Neural-network predictions for materials that may not exist (not simulated directly):

ML-r2SCAN+rVV10 run on Sc2Bi3Te5 [P63/mmc, no. 194] finished: bulk modulus B = 39 GPa
ML-DFT-r2SCAN run on Ti2SiSe2 [P-3m1, no. 164] finished: bulk modulus B = 34 GPa
ML-DFT-r2SCAN run on ScTi2N3 [C2/m, no. 12] finished: bulk modulus B = 268 GPa
ML-DFT-r2SCAN run on PrIn2Sb [P2/m, no. 10] finished: bulk modulus B = 53 GPa
ML-DFT-r2SCAN run on Ba2CaCo2RuF13 [P1, no. 1] finished: bulk modulus B = 58 GPa
ML-DFT-r2SCAN run on MgIrAlSi [P63mc, no. 186] finished: bulk modulus B = 137 GPa
ML-DFT-PBEsol run on MoGe [P213] finished: bulk modulus B = 206 GPa
ML-r2SCAN+rVV10 run on Ga3Ag3Sb6Te9S4 [I4/mmm, no. 139] finished: bulk modulus B = 46 GPa
ML-DFT-r2SCAN run on NaHg2O2I [P6222, no. 180] finished: bulk modulus B = 33 GPa
ML-DFT-r2SCAN run on Fe3Ge4Sb3 [Im-3m, no. 229] finished: bulk modulus B = 92 GPa
ML-DFT-r2SCAN run on Rb2NaMn(CN)6 [Cc] finished: bulk modulus B = 19 GPa
ML-r2SCAN+rVV10 run on Ba2Bi3SbPt4 [P21/m, no. 11] finished: bulk modulus B = 88 GPa
ML-DFT-r2SCAN run on MnTiSe3 [P21, no. 4] finished: bulk modulus B = 42 GPa
ML-r2SCAN+rVV10 run on Ru2SO2F7 [I4, no. 79] finished: bulk modulus B = 33 GPa
ML-DFT-r2SCAN run on HfGeVN4 [P4122, no. 91] finished: bulk modulus B = 245 GPa
ML-r2SCAN+U run on CaCr2F10 [Pc, no. 7] finished: bulk modulus B = 24 GPa
ML-DFT-r2SCAN run on LuGa(BO3)2 [P3m1, no. 156] finished: bulk modulus B = 192 GPa
ML-DFT-r2SCAN run on BaSrZn2Ge2 [P-3m1, no. 164] finished: bulk modulus B = 49 GPa
ML-DFT-r2SCAN run on CsNaZnH4 [P21/m] finished: bulk modulus B = 15 GPa
ML-DFT-r2SCAN run on HfTiH4O6 [Pca21, no. 29] finished: bulk modulus B = 80 GPa
ML-DFT-PBEsol run on CsClO4 [F-43m] finished: bulk modulus B = 15 GPa
ML-DFT-r2SCAN run on W15CoRu48 [Fmm2, no. 42] finished: bulk modulus B = 330 GPa
ML-DFT-r2SCAN run on La4Sc4Ga4AgAu5 [P-3m1, no. 164] finished: bulk modulus B = 80 GPa
ML-r2SCAN+U run on ZnMg2O4 [P1, no. 1] finished: bulk modulus B = 136 GPa